Estimated by a model fitted to DFT

[surrogate r²SCAN+rVV10] Mn2Au(001) grown on arsenic(0001): work of separation W_sep = 2.24 J m-2
[surrogate r²SCAN+rVV10] Ta3B2(111) grown on calcium magnesium nitride (10-11) (remark: this method failed a lab check: work of separation): work of separation W_sep = 2.22 J m-2
[surrogate r²SCAN+rVV10] iron monoboride (001) grown on HoTl(110): work of separation W_sep = 3.01 J m-2
[surrogate r²SCAN+rVV10] δ-NbN(100) grown on sodium oxide (110) (remark: this method failed a lab check: work of separation): work of separation W_sep = 1.21 J m-2
[surrogate r²SCAN+rVV10] SrSn(111) grown on niobium arsenide (103): work of separation W_sep = 1.27 J m-2
[surrogate r²SCAN+rVV10] SrSn(010) grown on CuBS2(110) (remark: this method failed a lab check: work of separation): work of separation W_sep = 0.76 J m-2
[surrogate r²SCAN+rVV10] SrHg(110) grown on Co2MnSi(110): work of separation W_sep = 2.26 J m-2
[surrogate r²SCAN+rVV10] P63mc CdSe(11-20) on P2/c LuTaO4(010): work of separation W_sep = 0.48 J m-2